Learned estimates of DFT results for known or invented materials

VSr8Yb23O32 (#123); ML-r2SCAN0; estimated band gap 1.3 eV
crystalline W3Rh on an amorphous HfSiO4 substrate, with 4.5 interfacial O atoms per nm²; ML-r2SCAN (remark: a learned potential made the glass; this method failed a lab check); effective work function 4.8 eV
GdWO4Br (C2/m); ML-r2SCAN; mean electron effective mass 1.9 electron masses
ordered BeSn0.5Si0.5As2 (#82); ML-r2SCAN; static dielectric constant 12
PdCoO2(01-12) on top of CuGaSe2(101); ML-r2SCAN+rVV10 (remark: this method failed a lab check); work of separation 0.9 J/m²
InCrSnF6 (P3m1); ML-r2SCAN+U and HSE06; static dielectric constant 23
Pb(111)/Y2Si2O7(111) stack; ML-r2SCAN+rVV10 with HSE06 band edges; electron barrier 2.5 eV
ZnCaMgP2 (#36), Li_{Mg} defect, at the defect's most favorable μ limit; ML-r2SCAN with HSE06 band edges (remark: further charges may be stable); formation energy with Fermi level in mid gap 0.1 eV
Mg2GeS4 (Pnma), N on S's site; ML-HSE06 (remark: further charges may be stable); transition level above valence band (0/-1) 0.8 eV
Mg2HgCdS4 (Pmn21), at 300 K; ML-r2SCAN; isotopically pure lattice thermal conductivity 2.8 W/(m K)
InOBr (#59), Zr_{In} defect; an ML model of the study of a defect (r2SCAN+rVV10, against HSE06's band edges, with one trapped carrier's self-interaction removed) (remark: further charges may be stable); defect's formation energy in mid-gap, under the growth that favours it -0.5 eV
RhLa2(0 1 0) slab (#63); ML-r2SCAN; surface energy 0.6 J/m²
GeSeS (P21/c), As on S's site, in the growth that favours it most; ML-r2SCAN+rVV10 with HSE06 band edges (remark: further charges may be stable); formation energy with Fermi level in mid gap 1.0 eV
β-AlGaO3/β-AlIn0.25Ga0.75O3 on β-AlIn0.5Ga0.5O3(010); an ML model of a dielectric-dependent hybrid with spin–orbit coupling (remark: this method failed a lab check); electron barrier from the first layer into the second -0.4 eV
amorphous Ge-Sb-Te-Se (28 at.% Sb, 23 at.% Te and 6 at.% Se, balance Ge); ML-r2SCAN+rVV10 (remark: a learned potential made the glass); density 5.6 g/cm³
Ga2PoS4(3 1 0) slab (#46), from the bulk band edges; ML-HSE06; ionization potential 6.4 eV